Estimates for ideal, clean interfaces

tetragonal TaAs(101)/hexagonal Hf5Ge3(10-11) was studied in ML-r2SCAN+rVV10, where its work of separation equals 3.02 J/m².
Within ML-r2SCAN+rVV10, hexagonal V2AlC(0001)/AlB2-type ThNi2(10-11) is found to have a work of separation of 3.89 J/m².
tetragonal Nb3Si2(100)/cubic OsSi(110) was studied in ML-r2SCAN+rVV10 (remark: this method failed a lab check: work of separation), where its work of separation equals 4.71 J/m².
Within ML-r2SCAN+rVV10, cubic Nb3Sn(100)/rock-salt LaBi(100) is found to have a work of separation of 1.72 J/m².
Within ML-r2SCAN+rVV10, hexagonal WC(10-10)/rhombohedral In6WO12(11-20) (remark: this method failed a lab check: work of separation) is found to have a work of separation of 1.4 J/m².
Within ML-r2SCAN+rVV10, cubic VN(100)/hexagonal Sr(0001) is found to have a work of separation of 1.22 J/m².
Within ML-r2SCAN+rVV10, hexagonal Si3N4(10-10)/hexagonal AgCoO2(0001) is found to have a work of separation of 1.76 J/m².
rhombohedral NiS(10-11)/monoclinic Nb2O5(100) was studied in ML-r2SCAN+rVV10 (remark: this method failed a lab check: work of separation), where its work of separation equals 0.92 J/m².
Within ML-r2SCAN+rVV10, P6/mmm YSi2(10-10) on Pm-3m YbHg(100) is found to have a work of separation of 2.24 J/m².
cubic Sc3InN(110)/tetragonal SnO2(110) was studied in ML-r2SCAN+rVV10 (remark: this method failed a lab check: work of separation), where its work of separation equals 2.8 J/m².
Within ML-r2SCAN+rVV10, I41/amd ZrSiO4(100) on P63mc CdS(10-10) is found to have a work of separation of 0.46 J/m².
Within ML-r2SCAN+rVV10, Zr(0001) on ZrO2(210) (polar orthorhombic hafnia structure) (remark: this method failed a lab check: a work of adhesion's change between two substrates) is found to have a work of separation of 2.17 J/m².
Within ML-r2SCAN+rVV10, orthorhombic PtSi(011)/trigonal SiTe2(10-10) is found to have a work of separation of 1.16 J/m².
Fm-3m NdSb(100) on P-3m1 Ta2C(0001) was studied in ML-r2SCAN+rVV10, where its work of separation equals 2.45 J/m².
Within ML-r2SCAN+rVV10, orthorhombic CrB(010)/orthorhombic VB(010) is found to have a work of separation of 8.48 J/m².
Within ML-r2SCAN+rVV10, Cmcm TiSi2(021) on Pm-3m TbHg(100) is found to have a work of separation of 3.06 J/m².
tetragonal PbTiO3(100)/orthorhombic Ag5SbS4(010) was studied in ML-r2SCAN+rVV10, where its work of separation equals 0.62 J/m².
hexagonal Co(0001)/B2 VTc(100) was studied in ML-r2SCAN+rVV10, where its work of separation equals 4.97 J/m².
Within ML-r2SCAN+rVV10, Ni(001) on V-ended VB2(0001) (aluminium diboride structure) (remark: this method has passed no lab check, and failed one on pairs that react) is found to have a work of separation of 5.72 J/m².
Within ML-r2SCAN+rVV10, hexagonal Ru(10-10)/tetragonal Tb2O2Te(101) (remark: this method failed a lab check: work of separation) is found to have a work of separation of 1.86 J/m².
orthorhombic Pd7Se4(110)/orthorhombic SrSn(010) was studied in ML-r2SCAN+rVV10, where its work of separation equals 1.82 J/m².
Within ML-r2SCAN+rVV10, P63/mmc V2AlC(10-10) on Pm-3m Sr3BiN(110) (remark: this method failed a lab check: work of separation) is found to have a work of separation of 1.02 J/m².
α-V3S(110)/tetragonal BaNb4O6(001) was studied in ML-r2SCAN+rVV10, where its work of separation equals 1.93 J/m².
Within ML-r2SCAN+rVV10, Na(110) on Al2SiO5(101) (andalusite structure) (remark: this method failed a lab check: a work of adhesion's change between two substrates) is found to have a work of separation of 0.86 J/m².
Within ML-r2SCAN+rVV10, hexagonal Dy(10-10)/anti-Ruddlesden-Popper Ca4P2O(001) (remark: this method failed a lab check: work of separation) is found to have a work of separation of 1.23 J/m².
Fm-3m AcH2(111) on I4/mcm Hf2Ge(112) was studied in ML-r2SCAN+rVV10, where its work of separation equals 1.89 J/m².
Within ML-r2SCAN+rVV10, P-3m1 ZrTe2(0001) on Pnma SnS(100) (remark: this method failed a lab check: work of separation) is found to have a work of separation of 0.34 J/m².
Within ML-r2SCAN+rVV10, cubic TmMg(100)/monoclinic HfSe3(001) (remark: this method failed a lab check: work of separation) is found to have a work of separation of 2.82 J/m².
tetragonal FePt(100)/cubic SrTiO3(100) was studied in ML-r2SCAN+rVV10 (remark: this method failed a lab check: work of separation), where its work of separation equals 2.34 J/m².
Within ML-r2SCAN+rVV10, P63/mmc AlTi4N3(0001) on P42/ncm AuI(001) (remark: this method failed a lab check: work of separation) is found to have a work of separation of 2.1 J/m².
Within ML-r2SCAN+rVV10, L12 HfIr3(111)/trigonal ZrTe2(0001) is found to have a work of separation of 1.33 J/m².
hexagonal Zr5Si3(10-11)/trigonal TiTe2(0001) was studied in ML-r2SCAN+rVV10, where its work of separation equals 1.68 J/m².